Approximate values from a learned model for known or invented materials.

We ran ML-r2SCAN with HSE06 band edges on IrSi on Ga2AsSb(110) (remark: this method failed a lab check) and found that its electron barrier is 0.11 eV.